Rough figures, taken from calculations and perturbed at random.

Approximate DFT-HSE06 | Al on Hf's site next to S on O's site in monoclinic HfO2 (P21/c) (remark: a level of Al_Hf–S_O may be missing) | transition level above valence band (+3/-1) | 2.23 eV
The table lists the approximate r²SCAN+rVV10 with HSE06 band edges electron barrier from the lower sheet into the upper for a ZrSe2/ZrS2 van der Waals heterostructure as about -0.24 eV.
If approximate DFT-HSE06 is used for the C–Zn complex (CAl–ZnAl) in sapphire (Al2O3), the resulting binding energy (positive if they attract) (C_Al(+1) + Zn_Al(-1) → C_Al–Zn_Al(0)) is 0.83 eV.
What does approximate DFT-HSE06 give for the metastable transition level above valence band (+7/+6) of C on O's site next to interstitial Cu in monoclinic HfO2 (P21/c) (remark: C_O–Cu_i(+7) may not be converged; a level of C_O–Cu_i may be missing)? 2.48 eV.
Entry for Ar diffusing interstitially in CdTe (No. 216, zinc-blende, neutral charge state): approximate DFT-HSE06 migration barrier (in all three dimensions) = 0.80 eV.
Approximate PBE0 puts the binding energy (positive if they attract) (Zn_Ga(-1) + v_In(0) → Zn_Ga–v_In(-1)) for the Zn–vacancy complex (ZnGa–VIn) in InGaZnO4 (No. 10, long-range-ordered alloy) (remark: the host may rearrange around Zn_Ga–v_In(-1); Zn_Ga–v_In can rearrange into a lower defect; the host may rearrange around v_In(0)) at 0.0 eV.
Going by approximate DFT-r2SCAN, the segregation energy (from the interior of Ge) for Cu as an interstitial at the interface of Si0.5Ge0.5 on Ge(001) (0.78×10¹⁴ per cm²) (remark: another sort of site lies lower; the alloy is an ordered stand-in) should be about -0.34 eV.
For a system consisting of Ca on La's site next to a vacancy of Al in rhombohedral LaAlO3 (R-3c) (remark: the host may rearrange around Ca_La–v_Al(0)), the approximate DFT-HSE06 binding energy (positive if they attract) (between neutral defects) is 1.5 eV.
